Machine-learning estimates, not calculations

ML-estimated r2SCAN+rVV10 predicts that Fm-3m ThSe(100) on Fm-3m LaSb(100) has a work of interfacial separation of 0.73 J/m².
ML-estimated r2SCAN+rVV10 gives an A15 trichromium silicide (111)/cubic gallium nitride (100) junction (remark: this method failed a lab check: work of separation) a work of interfacial separation of 4.7 J/m².
ML-estimated r2SCAN+rVV10 gives Fd-3m LaPt2(110) on Pnma Ir2Si(001) a work of interfacial separation of 3.53 J/m².
ML-estimated r2SCAN+rVV10 predicts that rutile-structured germanium dioxide (110) covered by yttrium (0001) (remark: this method failed a lab check: a work of adhesion's change between two substrates) has a work of separation (WoS) of 4.61 J/m².
ML-estimated r2SCAN+rVV10 predicts that a tetragonal yttrium disilicide (001)/orthorhombic AuSn4 (010) junction has a work of interfacial separation of 1.18 J/m².
ML-estimated r2SCAN+rVV10 predicts that P63/mmc Sc2O2S(0001) on F-43m ZnTe(100) has a work of interfacial separation of 0.43 J/m².
ML-estimated r2SCAN+rVV10 predicts that P4/mmm TiAl(101) on Pnma LaGaO3(110) (remark: this method failed a lab check: work of separation) has a work of interfacial separation of 2.04 J/m².
ML-estimated r2SCAN+rVV10 gives a hcp thallium (10-11)/hexagonal boron nitride (0001) junction (remark: this method failed a lab check: work of separation) a work of interfacial separation of 0.39 J/m².
ML-estimated r2SCAN+rVV10 gives a hexagonal PtSb (10-10)/trigonal titanium diselenide (0001) junction a work of interfacial separation of 0.37 J/m².
ML-estimated r2SCAN+rVV10 gives an orthorhombic SrNbO3 (010)/hexagonal PtSn (10-10) junction a work of interfacial separation of 1.54 J/m².
ML-estimated r2SCAN+rVV10 predicts that a fcc copper (111)/rhombohedral RbLaS2 (0001) junction (remark: this method failed a lab check: work of separation) has a work of interfacial separation of 0.34 J/m².
ML-estimated r2SCAN+rVV10 predicts that an α-Al (111)/tetragonal zirconium trialuminide (001) junction has a work of interfacial separation of 2.19 J/m².
ML-estimated r2SCAN+rVV10 predicts that a cubic magnesium selenide (100)/orthorhombic platinum tetrafluoride (010) junction has a work of interfacial separation of 1.36 J/m².
ML-estimated r2SCAN+rVV10 predicts that a monoclinic Pd5B2 (201)/orthorhombic CsCuO (010) junction (remark: this method failed a lab check: work of separation) has a work of interfacial separation of 0.83 J/m².
ML-estimated r2SCAN+rVV10 predicts that a cubic cobalt disilicide (110)/half-Heusler ThNiSn (110) junction (remark: this method failed a lab check: work of separation) has a work of interfacial separation of 2.82 J/m².
ML-estimated r2SCAN+rVV10 gives an orthorhombic niobium monoboride (001)/trigonal calcium iodide (0001) junction (remark: this method failed a lab check: work of separation) a work of interfacial separation of 0.33 J/m².
ML-estimated r2SCAN+rVV10 gives Fm-3m Au(111) on C2221 Y3TaO7(100) (remark: this method failed a lab check: work of separation) a work of interfacial separation of 0.71 J/m².
ML-estimated r2SCAN+rVV10 predicts that P-6m2 WN(10-10) on Cmcm YGe3(010) has a work of interfacial separation of 2.61 J/m².
ML-estimated r2SCAN+rVV10 gives a fcc palladium (100)/monoclinic CuAl (10-1) junction a work of interfacial separation of 4.48 J/m².
ML-estimated r2SCAN+rVV10 gives I41md TaP(101) on P41212 Ti5Si4(100) a work of interfacial separation of 3.82 J/m².
ML-estimated r2SCAN+rVV10 predicts that a monoclinic Ir4Si5 (001)/cubic Co2MnSi (110) junction has a work of interfacial separation of 3.25 J/m².
ML-estimated r2SCAN+rVV10 gives an orthorhombic strontium stannate (010)/monoclinic tantalum oxynitride (100) junction a work of interfacial separation of 1.2 J/m².
ML-estimated r2SCAN+rVV10 predicts that tantalum disilicide (0001) covered by magnesium (0001) (remark: this method has passed no lab check, and failed one on pairs that react) has a work of separation (WoS) of 2.16 J/m².
ML-estimated r2SCAN+rVV10 predicts that a β′-NbRu (101)/orthorhombic V6Si5 (011) junction has a work of interfacial separation of 4.12 J/m².